Learned estimates of DFT results for real and hypothetical materials (not first-principles results).

Calculations on monoclinic Y₃Ag₂Ni₄ in C2/m with ML-r²SCAN yield an estimated band gap of 0.00 eV.
With ML-r²SCAN+rVV10, we obtain for tetragonal La₅Ni₂Bi in P4/mmm an estimated band gap of 0.00 eV.
Calculations on monoclinic RaNb(PO₄)₂ in C2/c with ML-r²SCAN+U yield an estimated band gap of 1.31 eV.
Calculations on orthorhombic Re₅PtB in Cmcm with ML-r²SCAN yield an estimated band gap of 0.00 eV.
With ML-r²SCAN, we obtain for Cu5AlO4 in P-1 an estimated band gap of 0.15 eV.
Calculations on Mg3(TaO4)2 in P-1 with ML-r²SCAN yield an estimated band gap of 4.82 eV.
Calculations on triclinic BaAg₅S₄ in P1̄ with ML-r²SCAN+rVV10 yield an estimated band gap of 0.00 eV.
With ML-r²SCAN, we obtain for orthorhombic Ba₃Au₂Tl₂ in Immm an estimated band gap of 0.00 eV.